compound & symmetry & theory & Debye temperature of the mean phonon frequency [K] \\
\hline
Hf$_4$CuP & P4/mcc & ML-r2SCAN & 285 \\
RbMnAs & P4/nmm & ML-r2SCAN+rVV10 & 248 \\
Sr$_3$ZrN$_3$ & Cmcm & ML-r2SCAN & 470 \\
BaSbPO$_6$ & P312 & ML-r2SCAN & 829 \\
Mg4Se3S & P-43m & ML-r2SCAN+rVV10 & 394 \\
sodium chromium disulfide & Pmn2$_1$ & ML-r2SCAN & 425 \\
IrPd$_2$Al$_4$ & Cmmm & ML-r2SCAN & 422 \\
Cu(SbF$_6$)F & Imma & ML-r2SCAN & 565 \\
Ag(C4H4As2)(AsO2) & P1 & ML-r2SCAN+rVV10 & 1546 \\
TiGeH$_4$F$_2$ & P-31c & ML-r2SCAN & 1382 \\
Cu$_2$AuInS$_4$ & I-42m & ML-r2SCAN & 349 \\
La$_3$Sb$_5$Se$_{12}$ & I-43m & ML-r2SCAN & 222 \\